Machine-learning estimates, not calculations

1. hexagonal hafnium diboride (101̄1) on orthorhombic magnesium tetraboride (100): surrogate r2SCAN+rVV10 (remark: this method failed a lab check: work of separation) ideal work of separation 2.29 J m-2
2. rock-salt terbium monotelluride (100) on tetragonal manganese dioxide (100): surrogate r2SCAN+rVV10 (remark: this method failed a lab check: work of separation) ideal work of separation 2.56 J m-2
3. P-3m1 Zr5Te6(11-20) on Fm-3m Cs2PbCl6(110): surrogate r2SCAN+rVV10 (remark: this method failed a lab check: work of separation) ideal work of separation 1.47 J m-2
4. Y(0001) on Pb-ended PbTiO3(100) (tetragonal perovskite structure): surrogate r2SCAN+rVV10 (remark: this method failed a lab check: a work of adhesion's change between two substrates) ideal work of separation 1.86 J m-2
5. hexagonal vanadium phosphide (101̄0) on hexagonal ruthenium (101̄0): surrogate r2SCAN+rVV10 ideal work of separation 4.24 J m-2
6. hexagonal magnesium diboride (0001) on orthorhombic barium hydride (001): surrogate r2SCAN+rVV10 (remark: this method failed a lab check: work of separation) ideal work of separation 1.67 J m-2
7. hexagonal LaGa₂ (0001) on bcc molybdenum (110): surrogate r2SCAN+rVV10 ideal work of separation 3.66 J m-2
8. AgMg (110)/Re-terminated rhenium diboride (0001) stack: surrogate r2SCAN+rVV10 (remark: this method has passed no lab check, and failed one on pairs that react) ideal work of separation 3.29 J m-2
9. P-3m1 MgAl2C2(10-11) on C2/c LaNbO4(110): surrogate r2SCAN+rVV10 ideal work of separation 1.33 J m-2
10. hexagonal Pt₂Ge (112̄1) on orthorhombic zirconium monosilicide (010): surrogate r2SCAN+rVV10 ideal work of separation 3.25 J m-2
11. P63/mmc CuS(0001) on Pm-3m LaB6(111): surrogate r2SCAN+rVV10 ideal work of separation 1.34 J m-2
12. monoclinic InGa₃N₄ (010) [wurtzite (11-20)] on tetragonal zinc germanium arsenide (100): surrogate r2SCAN+rVV10 ideal work of separation 1.49 J m-2
13. P3m1 CuScS2(11-20) on P63/mmc MoSe2(0001): surrogate r2SCAN+rVV10 ideal work of separation 0.41 J m-2
14. C2/m CoGe(001) on Pm-3m TaIr3(110): surrogate r2SCAN+rVV10 ideal work of separation 5.07 J m-2
15. monoclinic Ni₃Sn₄ (001) on cubic V₃Ge (110): surrogate r2SCAN+rVV10 ideal work of separation 3.61 J m-2
16. Fd-3m ZrMo2(110) on P6/mmm LaGa2(0001): surrogate r2SCAN+rVV10 ideal work of separation 3.68 J m-2
17. tetragonal Hf₅Te₄ (100) on monoclinic indium tantalate (110): surrogate r2SCAN+rVV10 (remark: this method failed a lab check: work of separation) ideal work of separation 1.73 J m-2
18. monoclinic zirconium tritelluride (001) on orthorhombic calcium chloride (110): surrogate r2SCAN+rVV10 (remark: this method failed a lab check: work of separation) ideal work of separation 0.21 J m-2
19. P63/mmc TiSe(10-10) on Pnma NiSi(011): surrogate r2SCAN+rVV10 ideal work of separation 1.5 J m-2
20. P-3m1 SiTe2(10-10) on R-3m NaTmS2(0001): surrogate r2SCAN+rVV10 (remark: this method failed a lab check: work of separation) ideal work of separation 0.42 J m-2
21. tetragonal zirconium monosulfide (001) on orthorhombic ditungsten carbide (101): surrogate r2SCAN+rVV10 ideal work of separation 2.54 J m-2
22. orthorhombic Sr₂PdO₃ (001) on rhombohedral RbSmS₂ (0001): surrogate r2SCAN+rVV10 ideal work of separation 0.28 J m-2
23. tetragonal CuAu (101) on L10 NbIr (101): surrogate r2SCAN+rVV10 ideal work of separation 3.41 J m-2
24. Pbcn FeAl3Si2(001) on P213 FeSi(100): surrogate r2SCAN+rVV10 (remark: this method failed a lab check: work of separation) ideal work of separation 4.25 J m-2
25. P6/mmm TaB2(10-11) on Fm-3m NiSi2(110): surrogate r2SCAN+rVV10 ideal work of separation 2.45 J m-2
26. cubic niobium carbide (100) on bcc niobium (100): surrogate r2SCAN+rVV10 ideal work of separation 5.05 J m-2
27. cubic LaRh₂ (100) on C15 PrMg₂ (100): surrogate r2SCAN+rVV10 ideal work of separation 2.86 J m-2
28. tetragonal potassium tetrachloropalladate(II) (100) on trigonal samarium oxysulfide (0001): surrogate r2SCAN+rVV10 ideal work of separation 0.23 J m-2
29. hexagonal SrPd₅ (0001) on hexagonal titanium (101̄0): surrogate r2SCAN+rVV10 ideal work of separation 5.24 J m-2
30. tetragonal chromium dioxide (110) on orthorhombic silicon diselenide (010): surrogate r2SCAN+rVV10 (remark: this method failed a lab check: work of separation) ideal work of separation 0.52 J m-2
31. P63/mmc Ti2AlC(0001) on Pm-3m MgPd(100): surrogate r2SCAN+rVV10 ideal work of separation 4.09 J m-2
32. F-43m InP(110) on Fd-3m C(111): surrogate r2SCAN+rVV10 ideal work of separation 2.21 J m-2